Estimates, from a fitted model

Columns: ML-estimated C_13 [gigapascals]; ML-estimated formation enthalpy [eV/atom]; ML-estimated Knoop hardness [gigapascals]; ML-estimated Debye temperature [K]
MgCd4S5 = 47.1, -1.0, 1.46, 230
SmNaF4 = 46.6, -4.0, 1.93, 359
Zn2Ge3Te2O14 = 90, -1.6, 8.2, 475
Co2O3 = 167, -1.3, 16.4, 619
HoMn6AlGe5 = 52, -0.34, 6.7, 449
PO2 = 13.1, -2.2, 5.2, 350
VRhIn5 = 57, -0.22, 2.85, 223
BaLa0.97Y0.03FeCuO5.49 = 83, -2.4, 6.5, 397
Se5Sn3 = 18.6, -0.43, 1.29, 177
RhN (rhodium mononitride) [#186] = 233, 0.11, 12.5, 436
Te0.3As0.7 = 28.9, -0.05, 1.33, 219
CrPd2 [P6422] = 128, -0.11, 3.06, 331
Ho26Pd8In9 [#127] = 52, -0.68, 3.30, 193
Tm2CdO4 = 91, -3.2, 6.7, 342
AgIr2 [#194] = 147, 0.22, 2.69, 309